Machine-learning estimates, not calculations

| crystal | method | remark | ideal work of separation [J/m²] |
|---|---|---|---|
| ZrTe(10-11) (P-6m2)/TlSbTe2(11-20) (R-3m) | ML-estimated r2SCAN+rVV10 | this method failed a lab check: work of separation | 1.58 |
| MnPt(110) (P4/mmm)/TiRu(110) (Pm-3m) | ML-estimated r2SCAN+rVV10 | - | 4.36 |
| Co2Si(101) (Pnma)/Nb(110) (Im-3m) | ML-estimated r2SCAN+rVV10 | - | 5.23 |
| Ti5Te4(110) (I4/m)/Ca2ZnN2(001) (I4/mmm) | ML-estimated r2SCAN+rVV10 | this method failed a lab check: work of separation | 1.02 |
| MgAu(111) (Pm-3m)/Ag3Sn(100) (Pmmn) | ML-estimated r2SCAN+rVV10 | - | 1.72 |
| Pt(111)/cubic perovskite-structured SrVO3(110) | ML-estimated r2SCAN+rVV10 | this method has passed no lab check, and failed one on pairs that react | 1.3 |
| Cr3Si(100) (Pm-3n)/ScRh3(100) (Pm-3m) | ML-estimated r2SCAN+rVV10 | - | 5.01 |
| NbAs2(001) (C2/m)/Si(111) (Fd-3m) | ML-estimated r2SCAN+rVV10 | this method failed a lab check: work of separation | 2.71 |
| Co(111) (Fm-3m)/GeSb2Te4(0001) (R-3m) | ML-estimated r2SCAN+rVV10 | this method failed a lab check: work of separation | 1.36 |
| Fm-3m TaC(100) on P63/mmc Ta2GaC(0001) | ML-estimated r2SCAN+rVV10 | - | 4.01 |
| Pmmn Cu3Al(100) on Pnma BaBr2(101) | ML-estimated r2SCAN+rVV10 | this method failed a lab check: work of separation | 0.36 |
| YPt2(111) (Fd-3m)/LaMg3(111) (Fm-3m) | ML-estimated r2SCAN+rVV10 | - | 3.34 |
| Cr5B3(101) (I4/mcm)/CoAsS(010) (Pca2_1) | ML-estimated r2SCAN+rVV10 | this method failed a lab check: work of separation | 3.09 |
| MoSi2(101) (I4/mmm)/SiSe2(010) (Ibam) | ML-estimated r2SCAN+rVV10 | this method failed a lab check: work of separation | 0.37 |
| NiSi(111) (Pnma)/CuI(100) (F-43m) | ML-estimated r2SCAN+rVV10 | this method failed a lab check: work of separation | 1.15 |
| YB6(111) (Pm-3m)/Zr(0001) (P6_3/mmc) | ML-estimated r2SCAN+rVV10 | - | 3.37 |
| CuAu(101)/Sr-terminated cubic perovskite-structured SrVO3(001) | ML-estimated r2SCAN+rVV10 | this method has passed no lab check, and failed one on pairs that react | 1.16 |
| Ni3Si(110) (Pm-3m)/Li2ZrF6(10-10) (P-31m) | ML-estimated r2SCAN+rVV10 | this method failed a lab check: work of separation | 0.63 |
| Tl2O(0001) (R-3m)/KDyS2(10-14) (R-3m) | ML-estimated r2SCAN+rVV10 | - | 0.38 |
| LaRh2(111) (Fd-3m)/LaAlO3(10-11) (R-3c) | ML-estimated r2SCAN+rVV10 | this method failed a lab check: work of separation | 1.87 |
| Pm-3n Nb3Sn(111) on I4/mmm TiGa3(001) | ML-estimated r2SCAN+rVV10 | - | 3.29 |
| P63/mmc TaS2(0001) on P63/mmc SrAgP(0001) | ML-estimated r2SCAN+rVV10 | this method failed a lab check: work of separation | 1.33 |
| I-42m V3S(110) on R-3c TeO3(10-11) | ML-estimated r2SCAN+rVV10 | this method failed a lab check: work of separation | 5.63 |
| ZrGe2(021) (Cmcm)/MnSb(10-10) (P6_3/mmc) | ML-estimated r2SCAN+rVV10 | - | 1.55 |
| Ta(110) (Im-3m)/Co2Si(100) (Pnma) | ML-estimated r2SCAN+rVV10 | - | 5.44 |
| ScB2(11-20) (P6/mmm)/BeS(100) (F-43m) | ML-estimated r2SCAN+rVV10 | this method failed a lab check: work of separation | 1.71 |
| Sb2Te(0001) (P-3m1)/Cs2ZrCl6(100) (Fm-3m) | ML-estimated r2SCAN+rVV10 | this method failed a lab check: work of separation | 0.12 |
| P63/mmc Ho(10-11) on Pm-3m TmIn3(111) | ML-estimated r2SCAN+rVV10 | - | 2.17 |
| RbTmO2(0001) (R-3m)/Mg2Si(111) (Fm-3m) | ML-estimated r2SCAN+rVV10 | - | 0.26 |
| VTc(111) (Pm-3m)/TaN(100) (Fm-3m) | ML-estimated r2SCAN+rVV10 | - | 3.73 |
| ZrGe2(010) (Cmcm)/Sb2Te3(0001) (R-3m) | ML-estimated r2SCAN+rVV10 | this method failed a lab check: work of separation | 1.21 |
| Pm-3m NbRh3(100) on Fd-3m ScNi2(110) | ML-estimated r2SCAN+rVV10 | - | 4.48 |